crystal & theory & remark & electron Schottky barrier [eV] \\
\hline
Ga$_2$AsP (001)–YAg interface & ML-r2SCAN with HSE06 band edges & this method failed a lab check & 0.69 \\
Si (111)–ScB$_2$ interface & ML-r2SCAN with HSE06 band edges & this method failed a lab check & 0.33 \\
3C-SiC (110)–RhPb$_2$ interface & ML-r2SCAN with HSE06 band edges & this method failed a lab check & 0.69 \\
Si (110)–HfAl$_3$ interface & ML-r2SCAN with HSE06 band edges & this method failed a lab check & 0.40 \\